ML estimates for known or invented materials (not simulated directly):

BaBi2O5 (space group No. 61) by ML-r²SCAN => shear modulus G 31.6 GPa